Surrogate-model predictions (not calculations)

LaAlO3(01-12) (R-3c) on an InSe(0001) (R3m) substrate by ML-r2SCAN+rVV10 with HSE06 band edges → valence band offset E_v(LaAlO3) − E_v(InSe) -0.33 eV
ordered Mg0.5Hg0.25Zn0.25S (space group I-42m), Hg-site Li by ML-r2SCAN with HSE06 band edges (remark: further charges may be stable) → acceptor level (-/0) above E_v 0.61 eV
Ag4 Au5 W1 (space group P4/mmm) by ML-DFT-r2SCAN → modulus of rigidity (G) 31.3 GPa
Ta0.52Si0.48O1.15N0.74 glass by an ML model of a learned potential → mass density ρ_m 5.49 g/cm^3
monoclinic Li3BN2 by ML-DFT-r2SCAN → formation enthalpy -0.99 eV per atom
HfGa3/AlN(10-10) Schottky contact by ML-DFT-r2SCAN → specific interfacial energy 1.95 J/m²
CdSiAs2(110) (I-42d) on a BaTiO3(010) (Amm2) substrate by ML-r2SCAN+rVV10 with HSE06 band edges → valence band offset E_v(CdSiAs2) − E_v(BaTiO3) 3.28 eV
amorphous Si45Al35Hf20 oxide by ML-r2SCAN with HSE06's shift (remark: a learned potential made the glass; this method failed a lab check) → estimated Tauc band gap 6.15 eV
Ir3 La2 Ni1(0001) surface (space group R-3m) by ML-DFT-r2SCAN → surface energy σ 1.47 J/m²
Ag(100)/ML ZrS2 contact by ML-r2SCAN+rVV10 with HSE06 band edges (remark: this method failed a lab check) → barrier height Φ_Bn 0.31 eV
RbNdP4O12 (space group C2/c) by ML-DFT-r2SCAN → conduction-band effective mass 0.53 m₀
ordered Zn0.4Mg0.6Se(30-1) surface (space group C2) by ML-r2SCAN+rVV10 → surface energy σ 0.59 J/m²